Values estimated by a neural network for known or invented materials:

ML-r2SCAN gives MgLi₈Ga₇Si₈N₂₄ (space group P1) a modulus of elasticity in tension of 215 GPa.
ML-r2SCAN shifted to the HSE06 gap predicts that KNa₃Mg₄H₁₂ (space group P2₁) has a 589 nm refractive index of 1.81.
ML-r2SCAN+SOC predicts that RbKSi₆As₆ (space group Pm) has a valence-band spin splitting Δ_v of 1.11 meV.
ML-r2SCAN+rVV10 shifted to the HSE06 gap gives Ca₂YGaTe₅ (space group Ima2) a threshold energy for direct absorption of 1 per micrometer of 1.34 eV.